Surrogate-model predictions

{"compound": "rock-salt MgO", "system": "Hf at a Mg site beside As substituting for Mg", "method": "estimated HSE06", "remark": "shallow levels aren't counted", "+4/+3 ionization level above the VBM [eV]": 1.46}
{"compound": "HfZrO4", "space_group": "Pc", "system": "Al_Hf-W_Hf pair, an ordered alloy", "method": "ML-HSE06", "binding energy (positive if they attract) (Al_Hf(-1) + W_Hf(+2) → Al_Hf–W_Hf(+1)) [eV]": 0.68}
{"compound": "zinc-blende GaAs", "space_group": "F-43m", "system": "nearest-neighbor pair of an extra, interstitial Be atom and B in place of one Ga atom", "method": "estimated HSE06", "binding energy (positive if they attract) (between neutral defects) [eV]": 0.67}
{"compound": "diamond", "system": "Cr on C's site next to interstitial K", "method": "estimated HSE06", "binding energy (positive if they attract) (between neutral defects) [eV]": 2.55}
{"compound": "α-quartz SiO2", "system": "interstitial Cr beside a Ba_Si substitution", "method": "estimated HSE06", "binding energy (positive if they attract) (Ba_Si(0) + Cr_i(+1) → Ba_Si–Cr_i(+1)) [eV]": 3.92}
{"compound": "wurtzite AlN", "system": "sodium at an aluminum site paired with a Sc_Al substitution", "method": "ML-HSE06", "remark": "shallow levels aren't counted", "E_C − ε(-1/-2) [eV]": 3.88}
{"compound": "wurtzite ZnO", "system": "one Ag atom in place of a host Zn atom and the Te_O substitutional defect on neighbouring sites", "method": "estimated HSE06", "binding energy (positive if they attract) (Fermi level at mid-gap) [eV]": 0.64}
{"compound": "4H-SiC", "system": "chlorine at a carbon site paired with antimony substituting for carbon", "method": "surrogate HSE06", "remark": "shallow levels aren't counted", "ε(+2/+1) − E_V [eV]": 2.26}
{"compound": "fluorite CaF2", "system": "Ag-on-Ca substitution as a nearest neighbour of a single O interstitial", "method": "estimated HSE06", "association energy for Ag_Ca(0) + O_i(+1) → Ag_Ca–O_i(+1) [eV]": 0.7}
{"compound": "anatase (TiO2)", "system": "nearest-neighbor pair of a K_i interstitial and Re substituting for Ti", "method": "ML-estimated HSE06", "remark": "shallow levels aren't counted", "thermodynamic charge transition level (+4/+3) from the valence band [eV]": 2.59}
{"compound": "rutile SnO2", "space_group": "P42/mnm", "system": "Be_Sn substitution paired with gallium replacing a tin atom", "method": "ML-predicted HSE06", "association energy for Be_Sn(+1) + Ga_Sn(0) → Be_Sn–Ga_Sn(+1) [eV]": 1.08}
{"compound": "beta-Si3N4", "system": "Sr on Si's site next to interstitial O", "method": "estimated HSE06", "binding energy (positive if they attract) (between neutral defects) [eV]": 1.76}
{"compound": "wurtzite BeO", "system": "F_O-In_Be pair", "method": "ML-predicted HSE06", "complex binding energy for total charge -4 [eV]": 2.16}
{"compound": "monoclinic ZrO2", "system": "single Nb atom replacing Zr with substitutional Se on the O site as its nearest neighbour", "method": "ML-HSE06", "binding energy (Fermi level at the host's own trapped hole's level) [eV]": -0.47}
{"compound": "2H-MoS2", "space_group": "P63/mmc", "system": "complex of Al at a Mo site and Mg on the Mo site", "method": "ML-HSE06", "binding energy for E_F pinned at the valence band's top [eV]": 0.83}
{"compound": "zinc-blende GaP", "space_group": "F-43m", "system": "nearest-neighbour pair of substitutional C on the P site and one O atom in place of a host P atom", "method": "ML-predicted HSE06", "remark": "shallow levels aren't counted", "location of ε(-1/-2) above the valence band edge [eV]": 1.77}
{"compound": "wurtzite GaN", "system": "Mn_Ga-Sr_Ga complex", "method": "ML-HSE06", "binding energy, neutral complex from neutral partners [eV]": 1.14}
{"compound": "silicon", "system": "Co_i interstitial beside Ag replacing a Si atom", "method": "estimated HSE06", "binding energy with pair and constituents neutral [eV]": 1.4}
{"compound": "Ge-I", "system": "Te on Ge's site next to interstitial Cl", "method": "ML-HSE06", "binding energy for E_F pinned at the conduction band's bottom [eV]": 0.73}
{"compound": "2H-WSe2", "space_group": "P63/mmc", "system": "one Cu atom in an interstitial position immediately neighbouring the Re-on-W substitution", "method": "estimated HSE06", "remark": "shallow levels aren't counted", "+1/0 level relative to the VBM [eV]": 0.85}
{"compound": "β-Ga2O3", "system": "Ca substituting for Ga paired with an extra, interstitial F atom", "method": "ML-predicted HSE06", "binding energy (positive if they attract) (Fermi level at mid-gap) [eV]": 0.27}
{"compound": "monoclinic HfO2", "system": "complex of Cu on the Hf site and a W atom occupying a Hf site", "method": "ML-HSE06", "remark": "shallow levels aren't counted", "transition level above valence band (-3/-4) [eV]": 5.53}
{"compound": "α-Al2O3", "space_group": "R-3c", "system": "Li substituting for Al and the Re_Al substitutional defect side by side", "method": "ML-HSE06", "remark": "shallow levels aren't counted", "thermodynamic +3/+2 level above the valence band [eV]": 0.03}
{"compound": "rhombohedral LaAlO3", "system": "complex of substitutional arsenic on the lanthanum sublattice and gallium at a lanthanum site", "method": "ML-predicted HSE06", "binding energy evaluated at mid-gap [eV]": 0.47}